Approximate values: calculated results with some random noise added.

The value we adopt for the approximate HSE06 with spin–orbit coupling shift in the Schottky barrier for electrons of the in-film S-on-Si substitution with 2 Ti and 2 Si neighbours at the a-Ti₀.₅₀Si₀.₅₀-on-Si contact (site 1, wide sample 9) is about -0.05 eV.
With exchange and correlation described by approximate r2SCAN (VASP, relaxed), the shift in the Schottky barrier for electrons for Se for Si in the film (site 1, with 2 Ti and 3 Si as neighbours) at a contact of amorphous Ti0.33Si0.67 on Si, sample 2 is about 0.14 eV.
In this work, the shift in the Schottky barrier for electrons for the Si₀.₅Ge₀.₅/amorphous Ti₀.₅₀(Si,Ge)0.50 interface (sample 2) with As in place of Si at site 1 of layer 4 (neighboring atoms: 1 Ge and 3 Si) at the approximate r2SCAN (VASP, relaxed) level is -0.47 eV.
This section concerns a-Ti₀.₅₀(Si,Ge)0.50/Si₀.₅Ge₀.₅ contact sample 11 with the Ga dopant at void site 3 of the film (neighbours: 2 Ge, 2 Si), whose shift in the Schottky barrier for electrons in approximate r2SCAN (VASP, relaxed) is about 0.0 eV.
Applied to the Ga-on-Si defect in atomic layer 3 (site 1, next to 4 Si atoms) of the Si/amorphous Ti₀.₅₀Si₀.₅₀ junction, sample 11, approximate r2SCAN (VASP, relaxed) gives the shift in the Schottky barrier for electrons as about 0.22 eV.
In this work, the shift in the Schottky barrier for electrons for the B-on-Si defect in atomic layer 3 (site 1, next to 4 Si atoms) of the Si/amorphous Ti₀.₅₀Si₀.₅₀ junction, wide sample 1 at the approximate HSE06 (VASP, unrelaxed) level is about 0.26 eV.
Question: For gallium replacing silicon at site 4 (surrounded by 2 Co and 3 Si) in atomic plane 2 of sample 1 of an amorphous Co₀.₅₀Si₀.₅₀ contact on silicon, what is the shift in the Schottky barrier for electrons in approximate HSE06 (Ansatz, unrelaxed, k points: 2)? Answer: about -0.07 eV.
Evaluating the shift in the Schottky barrier for electrons for S substituting for Ge in plane 5 (site 6, 1 Ge and 3 Si neighbors) at the a-Ti₀.₅₀(Si,Ge)0.50/Si₀.₅Ge₀.₅ interface, wide sample 3 with approximate HSE06 with spin–orbit coupling gives -0.75 eV.
For a system consisting of antimony replacing silicon at site 2 (surrounded by 2 Ti and 2 Si) in atomic plane 1 of sample 10 of an amorphous Ti₀.₅₀Si₀.₅₀ contact on silicon, the approximate HSE06 with spin–orbit coupling shift in the Schottky barrier for electrons is about 0.0 eV.
We report the approximate HSE06 with spin–orbit coupling shift in the Schottky barrier for electrons for Sb for Si in plane 1 (site 1, with 2 Pt and 2 Si as neighbours) at a contact of amorphous Pt0.50Si0.50 on Si, sample 2 as about -0.19 eV.
For the Ga-for-Ge substitution at plane 4, site 4 (2 Ge + 2 Si coordination) in a-Ti₀.₅₀(Si,Ge)0.50-on-Si₀.₅Ge₀.₅ contact sample 1, approximate HSE06 with spin–orbit coupling gives the shift in the Schottky barrier for electrons as about 0.7 eV.
As for the Sb-on-Si defect in atomic layer 2 (site 1, next to 4 Si atoms) of the Si/amorphous Mo₀.₃₃Si₀.₆₇ junction, sample 4, the shift in the Schottky barrier for electrons with approximate HSE06 with spin–orbit coupling comes out at about -0.32 eV.
The approximate r2SCAN (VASP, relaxed) result for the shift in the Schottky barrier for electrons of carbon replacing silicon at site 3 (surrounded by 2 Y and 3 Si) in atomic plane 1 of sample 2 of an amorphous Y₀.₃₃Si₀.₆₇ contact on silicon is -0.21 eV.
Applied to the As-for-Ge substitution at plane 4, site 3 (1 Ge + 3 Si coordination) in a-Ti₀.₅₀(Si,Ge)0.50-on-Si₀.₅Ge₀.₅ contact sample 6, approximate r2SCAN (VASP, relaxed, k points: 4) gives the shift in the Schottky barrier for electrons as about -0.59 eV.
Approximate HSE06 (VASP, unrelaxed, k points: 2) | the gallium dopant replacing silicon at site 2 of plane 2, next to 1 Ti, 2 Ge and 2 Si atoms, at the interface between Si₀.₅Ge₀.₅ and amorphous Ti₀.₅₀(Si,Ge)0.50 (sample 2) | shift in the Schottky barrier for electrons | about 0.37 eV
Based on approximate r2SCAN (VASP, relaxed), the shift in the Schottky barrier for electrons for substitutional Al on Si site 6 (5 Ti and 3 Si neighbors) in the film of the amorphous Ti₀.₃₃Si₀.₆₇/Si contact (sample 1) is estimated at about -0.1 eV.
